Properties predicted by machine learning for known or invented materials (not simulated directly)

ML-DFT (r2SCAN) run on LaCu2InO4 [P-3m1] finished: predicted V(∂E_g^dir/∂V) = -4.29 eV
ML-r2SCAN+rVV10 run on CdNaSnTe [#2] finished: predicted V(∂E_g^dir/∂V) = -0.49 eV
ML-DFT (r2SCAN) run on BaH8Sb2 [#12] finished: predicted V(∂E_g^dir/∂V) = 1.66 eV
ML-r2SCAN+rVV10 run on Br5RbSrZn [#5] finished: predicted V(∂E_g^dir/∂V) = 0.10 eV
ML-r2SCAN+rVV10 run on C14H20N2S2 [P-1] finished: predicted V(∂E_g^dir/∂V) = 0.87 eV
ML-r2SCAN+U run on BiNi2O10P2Y [#11] finished: predicted V(∂E_g^dir/∂V) = -1.23 eV
ML-DFT (r2SCAN) run on rhodium(IV) fluoride (RhF4) [#43] finished: predicted V(∂E_g^dir/∂V) = 0.32 eV
ML-DFT (r2SCAN) run on O5RaZr2 [#5] finished: predicted V(∂E_g^dir/∂V) = 0.42 eV
ML-DFT (r2SCAN) run on Ba2RuO5 [I4mm] finished: predicted V(∂E_g^dir/∂V) = 0.54 eV
ML-DFT (r2SCAN) run on Ba2GeO6Te [#146] finished: predicted V(∂E_g^dir/∂V) = 2.32 eV
ML-r2SCAN+U run on Ba3CdCo2O24Se6 [#15] finished: predicted V(∂E_g^dir/∂V) = -0.28 eV
ML-r2SCAN+rVV10 run on S6TiZr2 [#12] finished: predicted V(∂E_g^dir/∂V) = 2.92 eV